Estimated by a model fitted to DFT

1. hexagonal Ti2InN(0001) deposited on AlB2-type YSi2(11-20): ML-predicted r2SCAN+rVV10 ideal work of separation 3.26 J m⁻²
2. cubic LaPt2(100) deposited on fcc Al(100): ML-predicted r2SCAN+rVV10 ideal work of separation 3.24 J m⁻²
3. tetragonal WB(001) deposited on cubic ZrRh3(100): ML-predicted r2SCAN+rVV10 ideal work of separation 4.95 J m⁻²
4. CrB-type NiB(111) deposited on cubic CoAl(110): ML-predicted r2SCAN+rVV10 ideal work of separation 4.06 J m⁻²